Rough figures, taken from calculations and perturbed at random

At the approximate HSE06 level, the first-neighbour pair formed by Si occupying one Hf site and substitutional S on the O site in baddeleyite-type HfO2 (remark: S_O–Si_Hf(+4) has rearranged away from the named sites; a level of S_O–Si_Hf may be missing) shows a thermodynamic charge transition level (+4/0) from the valence band of 2.14 eV. At the approximate HSE06 level, C in place of one O atom next to Si substituting for Zr in monoclinic ZrO2 shows a transition level for +2/-2 relative to the VBM of 3 eV.